ML-r²SCAN+rVV10 with HSE06 band edges gives Ag(111) on MgGa2O4(001) (spinel structure) an electron Schottky barrier of 1.55 eV.
ML-r²SCAN gives the (121) surface of Mg13Au2 (P-1) an electron work function of 3.80 eV.
ML-r²SCANh gives CaAl2O4-II (remark: without LO-TO splitting) a highest phonon wavenumber at q = 0 (without LO–TO splitting) of 923 cm-1.
ML-r²SCAN+rVV10 gives Sn–Ge–Te–Se glass (20 at.% Sn, 16 at.% Ge, 37 at.% Te and 27 at.% Se) (remark: a learned potential made the glass) an energy of formation of -0.12 eV atom⁻¹.
ML-r²SCAN predicts that the (001) surface of Ta3Al2Fe6Si4 (C2) has an electron work function of 4.21 eV.
ML-r²SCAN gives Mg4AgPtN2 (Cmcm) a bulk modulus B0 of 103 GPa.
ML-r²SCAN gives Mg2Cu3P (P63/mmc) a plasma energy of 4.35 eV.
ML-r²SCAN predicts that Y2TiIr (P4/mmm) has a resistivity ρ at 300 K of 61 μΩ·cm.
ML-r²SCAN+rVV10 predicts that GaBr2F (Pnna) has an effective mass of holes of 2.74 m_e.
ML-HSE06 predicts that Sr2YNpO6 (P1) has a high-frequency dielectric constant of 3.75.
ML-r²SCAN+rVV10 predicts that Zn(0001) on a NbC(110) substrate (remark: this method failed a lab check) has a reversible work per unit area to separate the interface into two free surfaces of 2.68 J/m2.
an ML model of a learned potential gives Si–As–Te glass (22 at.% Si, 44 at.% As and 34 at.% Te) a density (d) of 4.49 g/cm3.